Surrogate-model predictions

Crystal  System  Method  Remark  +2/0 ionization level above the VBM [eV]
monoclinic HfO2  copper atom at an interstitial site beside substitutional fluorine on the oxygen sublattice  estimated HSE06  shallow levels aren't counted  4.49